Estimates, from a fitted model

# ML-estimated volume per atom [Å³]
BBe2ClO3: 11.9
Cu5SrBa6F24: 14.8
Ba5Au5Sn: 32
Li20O12Sn8Ti3: 13.0
Bi5Cu2K3Se10: 28
NaH5C3NbN2O4: 10.9
HgTbCsSe3: 31
FFeLiO4V (space group P-1): 11.5
ZnB2Cl8: 25
C4K2N4O4Pd: 15.7
MnC18SeF15: 13.2
V4ReFN4: 9.9
Na2Te2O7 (space group P21/c): 12.3
KAg3O2: 19.2
Na2La: 40
Mg2ScDy9: 30
DyCs2SeBr9: 36
Tc3Cd2Cs8Br18Cl6: 33
Tb3Ga2Li2RbO9 (space group P2/c): 12.9
CeC2S2N2: 19.0
Ag2H8Te5BF3: 17.8
BiH6C3I2NO2: 15.6
Pd3Fe4LuO12: 10.3
Mn2N: 10.3